1. palladium (110) on hexagonal boron nitride (0001), fit 2: ML-r2SCAN+rVV10 (remark: this method failed a lab check) ideal work of separation 0.72 J m-2
2. BaGeO3 (P212121), N on O's site, in the growth that favours it most: ML-r2SCAN with HSE06 band edges (remark: further charges may be stable) formation energy with the Fermi level at midgap 2.52 eV
3. Sn6GeO8 (No. 186): ML-HSE06 hybrid DFT formation energy from the elements -1.30 eV atom⁻¹
4. LaRh2 (110) contact to RbSmSe2 (10-14): ML-r2SCAN+rVV10 with HSE06 band edges (remark: this method failed a lab check; 4f levels left out) φ_Bn 0.62 eV
5. C4H14I2N2 (No. 14): ML-r2SCAN+rVV10 m_e* 1.22 m₀
6. Sm4Ge3S12 (No. 161): ML-HSE06 hybrid DFT (remark: 4f levels left out) estimated E_gap 3.00 eV
7. Y3AsO3 (No. 12): ML-r2SCAN meta-GGA formation energy from the elements -3.23 eV atom⁻¹
8. amorphous La/Si-doped Al2O3 (12 cation % La and 4 cation % Si): an ML model of a learned potential mass per unit volume 3.46 g/cm^3